Crystal	Symmetry	Functional	Formation energy per atom [eV/atom]
Ca5Te4S	Immm	ML-r²SCAN+rVV10	-2.00
Nb₂BiO₇	Pc	ML-r²SCAN+rVV10	-2.41